Machine-learning estimates for real and hypothetical materials (not first-principles results).

Compound; Symmetry; Functional; Bulk modulus [GPa]
Lu6Mn3Co2CuO15; Pnnm; ML-r2SCAN+U; 138